Estimates, from a fitted model

Columns: ML-estimated longitudinal sound velocity [km/s]; ML-estimated average atomic volume [Å^3]; ML-estimated thermal conductivity k [W/(cm K)]; ML-estimated melting point [K]
Ta3Ge 4.59, 17.09, 0.12, 2453
LiBiSeO (P4/nmm) 3.54, 18.04, 0.011, 1098
In0.714Ga0.126Te (Fm-3m) 2.89, 31.8, 0.0066, 869
SrNbFeP2 (I4/mmm) 5.3, 18.52, 0.050, 1736
Ba2Ag2NP (P-6m2) 4.14, 23.7, 0.020, 1284
Li2BrF5 3.58, 12.84, 0.012, 519
LiTl2F3 2.53, 17.73, 0.0079, 645
CaKAs 4.16, 32.0, 0.023, 1387
NdSbP 4.27, 25.0, 0.068, 1492
Ga0.8Al0.2 4.24, 18.65, 0.52, 403
GaIn 2.98, 22.6, 0.67, 345
K8Zn11.81Cu6.19Sb28 3.34, 27.6, 0.046, 817
NaBi3TeSe4 2.93, 29.0, 0.0061, 993
B12.83S0.17N2 (R-3m) 13.9, 7.26, 0.54, 2262
tin ditelluride 2.72, 31.5, 0.017, 842
Ta0.85La0.15Ni3 5.2, 12.85, 0.24, 1729
Mn2SnSe4 3.65, 23.6, 0.017, 1193
HfFeSb (F-43m) 4.47, 18.76, 0.12, 1802
SbGa2S4 3.54, 23.9, 0.016, 1095
Au11Os19 4.48, 15.12, 0.37, 2073
ZrBiPt 3.78, 21.3, 0.052, 1628
Pr2S3Na9As7 4.07, 24.0, 0.011, 1203
Zr3SiC2 7.5, 14.82, 0.28, 2744